Machine-learning estimates, not calculations

At the ML-predicted r²SCAN+rVV10 level, cubic Rh(100) covered by cubic TiW(100) [bcc (100)] shows a work of separation W<sub>sep</sub> of 5.69 J m⁻².
According to ML-predicted r²SCAN+rVV10, cubic Pd(100) covered by cubic V<sub>3</sub>Sb(110) has a work of separation W<sub>sep</sub> of 5.4 J m⁻².
According to ML-predicted r²SCAN+rVV10, Pd(111) on SrVO3(110) (cubic perovskite structure) (remark: this method has passed no lab check, and failed one on pairs that react) has a work of separation W<sub>sep</sub> of 1.3 J m⁻².
According to ML-predicted r²SCAN+rVV10, monoclinic Nb<sub>2</sub>Se(100) covered by trigonal NiTe<sub>2</sub>(0001) has a work of separation W<sub>sep</sub> of 1.29 J m⁻².
According to ML-predicted r²SCAN+rVV10, P4/mbm Hf3Ge2(100) on Pm-3m HfRu(110) has a work of separation W<sub>sep</sub> of 3.44 J m⁻².
According to ML-predicted r²SCAN+rVV10, rhombohedral SrCN<sub>2</sub>(11-20) covered by orthorhombic BaMgF<sub>4</sub>(010) has a work of separation W<sub>sep</sub> of 0.65 J m⁻².
According to ML-predicted r²SCAN+rVV10, tetragonal Nb<sub>21</sub>S<sub>8</sub>(110) covered by cubic Pd(111) has a work of separation W<sub>sep</sub> of 4.65 J m⁻².
At the ML-predicted r²SCAN+rVV10 level, hexagonal Nb<sub>2</sub>AlC(0001) covered by cubic ScAs(100) shows a work of separation W<sub>sep</sub> of 3.28 J m⁻².
At the ML-predicted r²SCAN+rVV10 level, cubic SrSe(100) covered by orthorhombic PtSi(011) (remark: this method failed a lab check: work of separation) shows a work of separation W<sub>sep</sub> of 0.81 J m⁻².
According to ML-predicted r²SCAN+rVV10, P6/mmm NbAu2(10-10) on Pnma PdGe(101) has a work of separation W<sub>sep</sub> of 3.6 J m⁻².
According to ML-predicted r²SCAN+rVV10, LiGaO<sub>2</sub>(100) (β-NaFeO2 type) covered by Au(001) (remark: this method failed a lab check: a work of adhesion's change between two substrates) has a work of separation W<sub>sep</sub> of 1.37 J m⁻².
According to ML-predicted r²SCAN+rVV10, Be(0001) on Zr-ended SrZrO3(010) (orthorhombic perovskite structure) (remark: this method failed a lab check: a work of adhesion's change between two substrates) has a work of separation W<sub>sep</sub> of 1.22 J m⁻².
According to ML-predicted r²SCAN+rVV10, tetragonal BaTe<sub>2</sub>(112) covered by cubic ThRh<sub>3</sub>(110) (remark: this method failed a lab check: work of separation) has a work of separation W<sub>sep</sub> of 2.41 J m⁻².
At the ML-predicted r²SCAN+rVV10 level, cubic Xe(111) covered by rhombohedral Bi(0001) (remark: this method failed a lab check: work of separation) shows a work of separation W<sub>sep</sub> of 0.19 J m⁻².
According to ML-predicted r²SCAN+rVV10, cubic Lu<sub>2</sub>O<sub>3</sub>(100) covered by cubic Fe(100) (remark: this method failed a lab check: work of separation) has a work of separation W<sub>sep</sub> of 1.09 J m⁻².
At the ML-predicted r²SCAN+rVV10 level, P42/mnm CrO2(110) on Pm-3m LaZn(110) shows a work of separation W<sub>sep</sub> of 3.51 J m⁻².
At the ML-predicted r²SCAN+rVV10 level, hexagonal Re(0001) covered by tetragonal CuAu(101) shows a work of separation W<sub>sep</sub> of 3.71 J m⁻².
According to ML-predicted r²SCAN+rVV10, tetragonal CsN<sub>3</sub>(110) covered by rhombohedral Pt<sub>3</sub>Te<sub>4</sub>(0001) (remark: this method failed a lab check: work of separation) has a work of separation W<sub>sep</sub> of 0.13 J m⁻².
According to ML-predicted r²SCAN+rVV10, cubic Co(111) covered by hexagonal CoSn(0001) has a work of separation W<sub>sep</sub> of 3.87 J m⁻².
According to ML-predicted r²SCAN+rVV10, tetragonal InGaSb<sub>2</sub>(001) [zincblende (100)] covered by hexagonal Ru(10-10) (remark: this method failed a lab check: work of separation) has a work of separation W<sub>sep</sub> of 2.9 J m⁻².
At the ML-predicted r²SCAN+rVV10 level, Fm-3m PrH2(111) on P-3m1 CaMg2N2(0001) (remark: this method failed a lab check: work of separation) shows a work of separation W<sub>sep</sub> of 0.83 J m⁻².
According to ML-predicted r²SCAN+rVV10, monoclinic Ti<sub>8</sub>Se<sub>3</sub>(20-1) covered by cubic MgPd(100) has a work of separation W<sub>sep</sub> of 4 J m⁻².
At the ML-predicted r²SCAN+rVV10 level, orthorhombic Ca<sub>2</sub>Si(100) covered by tetragonal LuPO<sub>4</sub>(110) shows a work of separation W<sub>sep</sub> of 0.72 J m⁻².
At the ML-predicted r²SCAN+rVV10 level, cubic Th(100) covered by tetragonal Gd<sub>2</sub>BiO<sub>2</sub>(103) shows a work of separation W<sub>sep</sub> of 2.12 J m⁻².
According to ML-predicted r²SCAN+rVV10, hexagonal Sr<sub>3</sub>GaN<sub>3</sub>(0001) covered by hexagonal PbI<sub>2</sub>(0001) has a work of separation W<sub>sep</sub> of 0.41 J m⁻².
At the ML-predicted r²SCAN+rVV10 level, cubic Ca(111) covered by hexagonal LaGa<sub>2</sub>(0001) shows a work of separation W<sub>sep</sub> of 1.91 J m⁻².
According to ML-predicted r²SCAN+rVV10, cubic LuMg(110) covered by hexagonal Pd<sub>2</sub>Si(11-21) has a work of separation W<sub>sep</sub> of 3.12 J m⁻².
According to ML-predicted r²SCAN+rVV10, orthorhombic BaTiO<sub>3</sub>(100) covered by cubic CaSe(100) has a work of separation W<sub>sep</sub> of 1.57 J m⁻².
According to ML-predicted r²SCAN+rVV10, tetragonal SnO<sub>2</sub>(101) covered by rhombohedral CdCl<sub>2</sub>(0001) has a work of separation W<sub>sep</sub> of 0.26 J m⁻².
At the ML-predicted r²SCAN+rVV10 level, trigonal SrGeTeO<sub>6</sub>(11-20) covered by orthorhombic Bi<sub>2</sub>TeO<sub>6</sub>(110) shows a work of separation W<sub>sep</sub> of 1.62 J m⁻².
At the ML-predicted r²SCAN+rVV10 level, cubic ScRh<sub>3</sub>(111) covered by orthorhombic Cu<sub>2</sub>GeTe<sub>3</sub>(121) shows a work of separation W<sub>sep</sub> of 2.66 J m⁻².
At the ML-predicted r²SCAN+rVV10 level, hexagonal Ru<sub>7</sub>B<sub>3</sub>(0001) covered by hexagonal YGa<sub>2</sub>(11-20) shows a work of separation W<sub>sep</sub> of 3.89 J m⁻².